Estimates, from a fitted model

For each compound: ML-estimated fundamental gap [eV]; ML-estimated modulus of rigidity [GPa]; ML-estimated formation enthalpy [eV atom⁻¹]; ML-estimated melting point T_m [K]; ML-estimated linear thermal expansion coefficient [10⁻⁶ K⁻¹]
Rb0.96Tl0.04Te (rubidium thallium telluride) is 1.29, 7.7, -0.97, 922, 31.4
KVS2 (potassium vanadium sulfide) is 1.01, 25, -1.28, 1447, 19.1
BaSi0.01Ge0.99O3 is 4.83, 29, -2.64, 1608, 11.8
LuTaMn2O6 (lutetium tantalum manganese oxide) is 2.94, 72, -2.91, 2037, 7.8
ZnCu2Sn0.74S4Ge0.26 is 1.60, 31, -0.58, 1272, 9.6
KLaGe0.96Sn0.04S4 (P21, monoclinic) is 3.31, 14, -1.51, 1263, 18.3
KIn3Se5 (potassium indium selenide) is 2.09, 11, -0.82, 1039, 15.9
Ba2PSbS5 is 2.45, 16, -1.33, 1180, 15.3
CdS0.77Se0.23 is 2.22, 17, -0.77, 1598, 3.8
Ga4CdLu2Ba2S12 is 3.13, 24, -1.55, 1425, 9.7
Lu0.24Tb0.76VO4 (lutetium terbium vanadium oxide) is 3.55, 52, -3.17, 2010, 4.6
K4.7Mn0.3TeO6 is 2.16, 23, -1.76, 1195, 24.3
TlI0.9Br0.1 is 2.58, 9, -0.66, 689, 33.7
Ga0.26In0.74As0.75Sb0.25 is 0.38, 29, -0.26, 1045, 5.8
Ta0.12P1.88O5 is 3.70, 28, -2.33, 958, 13.6
NbGaCaO5 (niobium gallium calcium oxide) is 3.87, 51, -2.86, 1735, 8.7
KSn2Cl5 (potassium tin chloride) is 3.86, 9, -1.40, 562, 32.2
Ba2HfSnO6 (barium hafnium tin oxide) is 4.63, 100, -3.17, 2606, 6.9
Nd0.36Lu0.64VO4 (neodymium lutetium vanadium oxide) is 3.58, 50, -3.14, 1991, 4.4
BaAg2HfS4 (barium silver hafnium sulfide) is 1.98, 16, -1.31, 1345, 14.0
Si3AgS5 is 2.36, 18, -0.64, 1026, 12.0
Li2.28Rb0.72CrF6 (lithium rubidium chromium fluoride) is 4.38, 28, -3.15, 1155, 24.6
RbLuMnS3 (Cmcm) is 2.46, 20, -1.74, 1570, 16.3
ScLu4C6N13 is 3.85, 39, -0.90, 1586, 5.3
InP0.83Sb0.17 is 0.95, 31, -0.30, 1139, 4.7
Ba0.94Sr0.06BrI is 5.44, 12, -2.38, 1037, 32.5
Na3Sb0.99P0.01 is 1.10, 13, -0.52, 1123, 27.7
CeGaO3 (cerium gallium oxide) is 2.53, 79, -3.10, 2050, 10.7
B0.3Mn0.7N is 1.50, 74, -0.55, 1677, 8.7
Pr3Ta2Fe6Bi3O23 is 2.04, 60, -2.32, 1588, 7.6
Na2Sr3Si2Se8 is 3.09, 16, -1.49, 1217, 18.8
Zn0.9Be0.1Te (zinc beryllium telluride) (F-43m, cubic) is 2.47, 25, -0.59, 1407, 8.6